Crystal, Space group, Functional, Resistivity ρ at 300 K [μΩ·cm]
Sr₇Mn₂₂Cu₇N₂, "P1, no. 1", ML-PBEsol, 180